Machine-learning estimates, not calculations

{"compound": "cubic yttrium sesquioxide", "system": "C_Y-Al_Y associate", "method": "ML-estimated DFT-HSE06", "remark": "shallow levels aren't counted", "(2+/3+) defect level below the bottom of the conduction band [eV]": 5.07}